Estimates, from a fitted model

# ML-estimated bulk modulus [GPa]; ML-estimated Debye temperature [kelvin]; ML-estimated polycrystalline Young's modulus [GPa]
Ni₂SiS₄ 90, 390, 104
Zn₀.₉₈Cd₀.₀₂Rh₂Se₄ 90, 250, 91
SrAgF₃ 63, 270, 57
CuGeO2.95S0.05 50, 360, 78
ScFeMo 150, 350, 141
AlSiMo 180, 590, 301
Na₀.₉Ca₀.₀₃₂Al₀.₉₆₈Mg₀.₁Si₂O₆ 140, 770, 203
V0.9312Ni0.0388Sb2 90, 260, 107
Zr3Ni2C 150, 320, 167
Rh2TeI 78, 190, 72
MgCu2O4 140, 500, 165
YbMn₂Bi₂ 39, 170, 55
BiPS₂Te [R3̄m] 35, 180, 40.1
FeBrO 33, 230, 47.4
Sc₃PtC 130, 350, 150
TaNbY₂O₈ 170, 470, 186